Estimated by a model fitted to DFT

We ran estimated r2SCAN+rVV10 on LaCd(110) grown on Ta2C(01-11) and found that its interfacial work of separation is 2.6 J/m^2. When TiAlN2(001) [rock salt (100)] grown on BaSnO3(100) is calculated with estimated r2SCAN+rVV10 (remark: this method failed a lab check: work of separation), the interfacial work of separation is 3.9 J/m^2. We ran estimated r2SCAN+rVV10 on NiB(010) grown on LuS(100) and found that its interfacial work of separation is 2.1 J/m^2. When NbSi2(10-10) grown on Ag2MoO4(110) is calculated with estimated r2SCAN+rVV10 (remark: this method failed a lab check: work of separation), the interfacial work of separation is 2.7 J/m^2. When NbAu2(11-20) grown on YH2(111) is calculated with estimated r2SCAN+rVV10, the interfacial work of separation is 2.5 J/m^2. When Pm-3m FeRh(100) on P-3m1 SrZn2As2(10-11) is calculated with estimated r2SCAN+rVV10 (remark: this method failed a lab check: work of separation), the interfacial work of separation is 1.8 J/m^2. We ran estimated r2SCAN+rVV10 on MnS(100) grown on SrO(100) and found that its interfacial work of separation is 1.2 J/m^2. When CaGa2As2(10-14) grown on monoclinic HfZrO4(001) [ferroelectric hafnia (100)] is calculated with estimated r2SCAN+rVV10, the interfacial work of separation is 0.9 J/m^2. We ran estimated r2SCAN+rVV10 on Pmmn CuTe(001) on Pm-3m SrTiO3(110) (remark: this method failed a lab check: work of separation) and found that its interfacial work of separation is 0.3 J/m^2. We ran estimated r2SCAN+rVV10 on CaCd2As2(10-11) grown on AuBr(001) and found that its interfacial work of separation is 0.3 J/m^2. When AuZn(110) grown on AlGaAs2(112) [zincblende (110)] is calculated with estimated r2SCAN+rVV10 (remark: this method failed a lab check: work of separation), the interfacial work of separation is 1.4 J/m^2. When NbGa3(001) grown on TiTc(111) is calculated with estimated r2SCAN+rVV10, the interfacial work of separation is 4.1 J/m^2. We ran estimated r2SCAN+rVV10 on Ni(001) on IrO2(100) (rutile type) (remark: this method has passed no lab check, and failed one on pairs that react) and found that its interfacial work of separation is 3.5 J/m^2. We ran estimated r2SCAN+rVV10 on TmIn3(100) grown on BeO(10-10) (remark: this method failed a lab check: work of separation) and found that its interfacial work of separation is 1.2 J/m^2. We ran estimated r2SCAN+rVV10 on P-3m1 Tm2O2S(0001) on P-3m1 CaZn2As2(10-11) and found that its interfacial work of separation is 0.7 J/m^2. When Rh(111) grown on CaZn2As2(0001) is calculated with estimated r2SCAN+rVV10 (remark: this method failed a lab check: work of separation), the interfacial work of separation is 2.3 J/m^2. We ran estimated r2SCAN+rVV10 on Ac(111) grown on Nb3Te4(10-10) and found that its interfacial work of separation is 1.6 J/m^2. We ran estimated r2SCAN+rVV10 on YCuS2(100) grown on SrN6(001) and found that its interfacial work of separation is 0.8 J/m^2. When Fe(110) grown on InP(110) is calculated with estimated r2SCAN+rVV10 (remark: this method failed a lab check: work of separation), the interfacial work of separation is 2.5 J/m^2. When YB2(10-11) grown on Cu2MgSiS4(010) is calculated with estimated r2SCAN+rVV10 (remark: this method failed a lab check: work of separation), the interfacial work of separation is 1.4 J/m^2. We ran estimated r2SCAN+rVV10 on Fm-3m Al(110) on P63/mmc MnBi(10-10) and found that its interfacial work of separation is 1.1 J/m^2. We ran estimated r2SCAN+rVV10 on SrPd5(0001) grown on Mo(110) and found that its interfacial work of separation is 4.9 J/m^2. When CuS(0001) grown on hexagonal MoS2(0001) is calculated with estimated r2SCAN+rVV10 (remark: this method failed a lab check: work of separation), the interfacial work of separation is 0.7 J/m^2. When Au(111) on LiAlO2(100) (γ-LiAlO2 type) is calculated with estimated r2SCAN+rVV10 (remark: this method failed a lab check: a work of adhesion's change between two substrates), the interfacial work of separation is 0.5 J/m^2. When Ag(111) on MoC(10−10) (tungsten carbide type) is calculated with estimated r2SCAN+rVV10 (remark: this method has passed no lab check, and failed one on pairs that react), the interfacial work of separation is 2.6 J/m^2. We ran estimated r2SCAN+rVV10 on MgPdF6(01-12) grown on MgO2H2(0001) and found that its interfacial work of separation is 0.6 J/m^2. When MoN(10-11) grown on LaOS(110) is calculated with estimated r2SCAN+rVV10 (remark: this method failed a lab check: work of separation), the interfacial work of separation is 2 J/m^2. We ran estimated r2SCAN+rVV10 on body-centered cubic W(111) grown on NiGe(101) and found that its interfacial work of separation is 4 J/m^2. We ran estimated r2SCAN+rVV10 on TiAl(001) grown on CuGaSe2(103) (remark: this method failed a lab check: work of separation) and found that its interfacial work of separation is 3.3 J/m^2. We ran estimated r2SCAN+rVV10 on Pt2Si(112) grown on Sr2Sn(100) (remark: this method failed a lab check: work of separation) and found that its interfacial work of separation is 2.2 J/m^2. When MoSi2(001) grown on Rh(111) is calculated with estimated r2SCAN+rVV10, the interfacial work of separation is 5.2 J/m^2. We ran estimated r2SCAN+rVV10 on Fm-3m Al(100) on P-3m1 CaI2(0001) (remark: this method failed a lab check: work of separation) and found that its interfacial work of separation is 0.2 J/m^2.